Estimates for ideal, clean interfaces

Os(0001)/CaMoO₄(001) by ML-estimated r2SCAN+rVV10 (remark: this method failed a lab check: a work of adhesion's change between two substrates) -> W_sep 1 J/m^2
P4₂/mnm IrO₂(101)/Pbcn W₂C(010) junction by ML-estimated r2SCAN+rVV10 -> W_sep 4.4 J/m^2
I4̄2d ZnSnP₂(110)/Fm3̄m NaCl(100) junction by ML-estimated r2SCAN+rVV10 -> W_sep 0.3 J/m^2
Pm3̄m LuMg(100)/R3̄m CdCl₂(0001) junction by ML-estimated r2SCAN+rVV10 (remark: this method failed a lab check: work of separation) -> W_sep 1.9 J/m^2
P-43n Ag3PO4(110) on Pnnm OsSb2(010) by ML-estimated r2SCAN+rVV10 -> W_sep 1.3 J/m^2
Pmmn Cu₃Al(001)/P4/mmm TiAl(001) junction by ML-estimated r2SCAN+rVV10 -> W_sep 3.8 J/m^2
P6₃/mmc Zr(0001)/P6/mmm SrAg₅(112̄1) junction by ML-estimated r2SCAN+rVV10 -> W_sep 2.5 J/m^2
Pnnm NiSb₂(010)/Pbcm CaNb₂O₄(010) junction by ML-estimated r2SCAN+rVV10 (remark: this method failed a lab check: work of separation) -> W_sep 1.3 J/m^2
TiAl(101)/LaPO₄(010) by ML-estimated r2SCAN+rVV10 (remark: this method failed a lab check: a work of adhesion's change between two substrates) -> W_sep 1 J/m^2
CoAl(110)/PtCoO₂(011̄2) by ML-estimated r2SCAN+rVV10 (remark: this method has passed no lab check, and failed one on pairs that react) -> W_sep 2.9 J/m^2
Pm3̄m MgAu(111)/I4₁22 CdAs₂(100) junction by ML-estimated r2SCAN+rVV10 (remark: this method failed a lab check: work of separation) -> W_sep 1.4 J/m^2
P4/mbm YB₄(100)/I4/mcm Ir₃Si(110) junction by ML-estimated r2SCAN+rVV10 -> W_sep 4.1 J/m^2
I4/mmm TaNi₂(001)/P4₁2₁2 Ti₅Si₄(101) junction by ML-estimated r2SCAN+rVV10 -> W_sep 4.3 J/m^2
Pm3̄m VRh₃(100)/I4̄2d ZnSiAs₂(110) junction by ML-estimated r2SCAN+rVV10 (remark: this method failed a lab check: work of separation) -> W_sep 3.2 J/m^2
Pnma Nb₂C(100)/Pnnm FeAs₂(001) junction by ML-estimated r2SCAN+rVV10 (remark: this method failed a lab check: work of separation) -> W_sep 3.2 J/m^2
P-3m1 Ta2C(0001) on Fm-3m Pt(111) by ML-estimated r2SCAN+rVV10 -> W_sep 6.3 J/m^2
P6₃/mmc Ti₂InN(0001)/Fm3̄m Pt(111) junction by ML-estimated r2SCAN+rVV10 -> W_sep 6.2 J/m^2
Fd-3m Ti2C(100) on F-43m GaN(100) by ML-estimated r2SCAN+rVV10 (remark: this method failed a lab check: work of separation) -> W_sep 4.4 J/m^2
Pmc2₁ AlGaN₂(110) [wurtzite (10-10)]/C2/m In₂Ge₂O₇(111) junction by ML-estimated r2SCAN+rVV10 -> W_sep 2.1 J/m^2
Fm3̄m VH₂(111)/Fm3̄m Rh(111) junction by ML-estimated r2SCAN+rVV10 -> W_sep 3.9 J/m^2
I4/mcm Nb₅Ge₃(101)/P6₃/mmc InGaO₃(0001) junction by ML-estimated r2SCAN+rVV10 (remark: this method failed a lab check: work of separation) -> W_sep 2.8 J/m^2
R3̄m Bi(011̄2)/Fm3̄m Li₂Te(110) junction by ML-estimated r2SCAN+rVV10 (remark: this method failed a lab check: work of separation) -> W_sep 0.3 J/m^2
Os(0001) on Ta3N5(110) (pseudobrookite structure) by ML-estimated r2SCAN+rVV10 (remark: this method failed its lab check) -> W_sep 2.2 J/m^2
Hf(0001)/La₂SiO₅(1̄01) by ML-estimated r2SCAN+rVV10 (remark: this method failed a lab check: a work of adhesion's change between two substrates) -> W_sep 1.6 J/m^2